Learned estimates of DFT results for known or invented materials (not calculations):

RhO<sub>2</sub>/InGaAs<sub>2</sub>(110) stack by ML-r²SCAN with HSE06 band edges (remark: this method failed a lab check) => electron barrier 0.24 eV
Ni<sub>2</sub>Ge/GaN(0001) stack by ML-r²SCAN with HSE06 band edges (remark: this method failed a lab check) => electron barrier 1.12 eV
IrSn/O-terminated diamond(001) stack by ML-r²SCAN with HSE06 band edges (remark: this method failed a lab check) => electron barrier 3.18 eV
TaCr<sub>2</sub>/c-BN(110) stack by ML-r²SCAN with HSE06 band edges (remark: this method failed a lab check) => electron barrier 3.05 eV
PdSn3 on Si(001) by ML-r²SCAN with HSE06 band edges (remark: this method failed a lab check) => electron barrier 0.61 eV
ZrB<sub>12</sub>/ZnSe(110) stack by ML-r²SCAN with HSE06 band edges (remark: this method failed a lab check) => electron barrier 0.61 eV
LaSn<sub>3</sub>/InGaP<sub>2</sub>(110) stack by ML-r²SCAN with HSE06 band edges (remark: this method failed a lab check) => electron barrier 0.87 eV
Y<sub>2</sub>C/diamond(110) stack by ML-r²SCAN with HSE06 band edges (remark: this method failed a lab check) => electron barrier 4.08 eV